Estimates from a network trained on simulations for possibly hypothetical materials:

- Sb0.25Se0.41S0.34 glass: ML-r²SCAN+D3 (remark: a learned potential made the glass) predicted electronic gap not counting tail states 1.16 eV